Formula & Symmetry & Method & Result \\
\hline
orthorhombic Ge$_2$PdSe$_3$ & Immm & ML-r²SCAN+rVV10 & speed of sound (longitudinal) 4.2 km s⁻¹ \\
triclinic K$_2$Fe$_3$N$_3$ & P1 & ML-r²SCAN & atomisation energy per atom 3.9 eV per atom \\
tetragonal LaYCu$_2$Bi$_4$ & P4mm & ML-r²SCAN+rVV10 & single-crystal elastic constant C66 43 GPa \\
tetragonal La$_5$GeSe$_4$ & I4/m & ML-r²SCAN+rVV10 & DOS at E$_F$ 0.45 per eV per atom \\